Estimates for ideal, clean interfaces

Crystal & Method & Work of interfacial separation [J/m^2] \\
\hline
I4/mcm Ta2Ni(110) on Fm-3m NdSe(100) & surrogate r2SCAN+rVV10 & 2.65 \\